{"formula": "N₄H₆O₆", "sg": "P1̄", "xc": "ML-HSE06", "estimated bandgap energy [eV]": 4.35}
{"formula": "Zn₀.₂₅Mg₀.₇₅S₀.₄₃₇₅Te₀.₅₆₂₅/In₀.₅₆₂₅Al₀.₄₃₇₅As heterostructure on a (001) InP substrate", "xc": "ML-HSE06 with spin–orbit coupling", "remark": "this method failed a lab check", "conduction band discontinuity ΔEc (positive if higher in In₀.₅₆₂₅Al₀.₄₃₇₅As) [eV]": -0.70}
{"formula": "Au-Cu-Ga compound AuCuGa₂", "sg": "Cm", "case": "(311̄)-oriented surface", "xc": "ML-r2SCAN", "work function [eV]": 4.48}
{"formula": "In₀.₇₅Ga₀.₂₅As/In₀.₅Ga₀.₅As heterostructure on a (001) GaAs substrate", "xc": "ML-HSE06 with spin–orbit coupling", "remark": "this method failed a lab check", "valence band discontinuity ΔEv (positive if higher in In₀.₇₅Ga₀.₂₅As) [eV]": 0.09}
{"formula": "GaSb(001)/Au₃Cu interface", "xc": "ML-r2SCAN", "interface energy [J/m^2]": 0.43}
{"formula": "indium gallium antimonide (In₃GaSb₄)", "sg": "I4̄2m", "case": "Hᵢ defect", "xc": "an ML model of the study of a defect (r²SCAN+rVV10, against HSE06's band edges)", "remark": "further charges may be stable", "energy of formation of the defect with the Fermi energy at the gap centre, in the growth limit that favours it [eV]": 1.77}
{"formula": "Rb₂NaBO₃", "sg": "C2", "case": "(111)-oriented surface", "xc": "ML-r2SCAN", "specific surface energy [J/m^2]": 0.37}
{"formula": "GeTaO4", "sg": "C2/m", "case": "Ta migration by the interstitial mechanism, charge: 2, path: the easiest", "xc": "ML-HSE06 on a learned potential's paths", "migration barrier [eV]": 1.59}
{"formula": "Cs3Au3P2", "sg": "P21", "xc": "ML-r²SCAN+rVV10", "electron effective mass m* [m_0]": 0.47}
{"formula": "LiNpClF₄", "sg": "C2/m", "case": "V_F defect", "xc": "ML-DD-RSH-CAM", "remark": "further charges may be stable", "acceptor ionization energy (−1/0) [eV]": 5.74}
{"formula": "P-3m1 ZrS2(0001) on F-43m LiZnP(110)", "xc": "ML-r²SCAN+rVV10 with HSE06 band edges", "valence band discontinuity ΔEv (positive if higher in ZrS₂) [eV]": -1.23}
{"formula": "AuLu electrode on HfO₂", "xc": "ML-r2SCAN", "remark": "a learned potential made the glass; this method failed a lab check", "effective work function of the metal on the dielectric [eV]": 3.38}